Estimated by a model fitted to DFT

Formula & Method & Remark & Work of separation [J/m²] \\
\hline
Ti2GaN(0001) on a Pd(111) substrate & ML-estimated r2SCAN+rVV10 & - & 5.65 \\
P63/mmc Co(0001) on P-62m Pd2Si(0001) & ML-estimated r2SCAN+rVV10 & - & 3.6 \\
YPt2(100) on a ZrGe(110) substrate & ML-estimated r2SCAN+rVV10 & - & 2.87 \\
Cu(001)/SnO2-ended BaSnO3(001) & ML-estimated r2SCAN+rVV10 & this method failed a lab check: a work of adhesion's change between two substrates & 1.66 \\